Surrogate-model predictions

1. Si (Fd-3m), migration of interstitial I, diamond-cubic, charge +1: ML-predicted r2SCAN long-range migration barrier 1.79 eV
2. ZrO2 (P21/c), interstitial Cu [0], monoclinic: ML-predicted HSE06 energy barrier for diffusion (excluding formation) 1.83 eV